Estimates, from a fitted model

ML-estimated band gap [eV]
Mg2N3Ta | 2.44
Zr1.86CuS3.2O0.8 | 1.48
hexagonal Cd0.98Zn0.02Se (P6_3mc) | 1.76
Ba2NaAg3S5 | 1.31
Mg0.59Zn0.41S | 4.34
Ti0.98Ru0.02O2 | 3.13
Ba7B3S9F5 | 3.37
Sm3TlGeS7 | 2.45
Mg0.29Cd0.71Se | 2.43
CuIn0.37Al0.63Te2 | 1.57
GeSe1.94O0.06 | 2.28
Ge2Rb2Se8Sn3 | 1.71
In0.25Al0.75As | 2.10
BaRbSmTe3 | 2.19
Sb1.94Al0.06Te3 | 0.33
tetragonal GdBi2I0.5Br0.5O4 (P4/mmm) | 2.14
K5N3Sn | 1.12
La2Mo3Se12 | 1.17
Cl3N | 3.74
La0.8Sr0.2MgBr3 | 2.09
Te0.3Sb0.58Ga1.42 | 0.62
Ba1.92Sr0.08MnSe3 | 2.27
HgIn4Ni2Rb2S10 | 1.76
rhombohedral F4Lu2Te (R-3m) | 3.21
NaSiB0.7Rh0.3O4 | 3.10
CdSi0.8Sn0.2P2 | 2.06
In2Mg2Se5 | 2.11
monoclinic La3OPS2 (C2/m) | 1.68
Pb0.8Tl0.2Te0.55As0.35S0.1 | 0.44
Ga4Se6Si3Sr8Te14 | 1.48
Ar0.96Ge0.04 | 10.94
AsNi2O6Sc | 3.38